Li2Ba2US5 in C2/m by ML-r²SCAN -> hole effective mass m_p* 4.3 m₀
Cr4V10P7S14 in P63 by ML-r²SCAN+rVV10 -> heat of formation -0.97 eV/atom
Zr35Hf36CuAl36 in R-3m by ML-PBEsol -> predicted VBM–CBM gap 0.00 eV
film of PdSb on H-terminated diamond(110) by ML-r²SCAN with HSE06 band edges (remark: this method failed a lab check) -> E_c − E_F at the interface 4.91 eV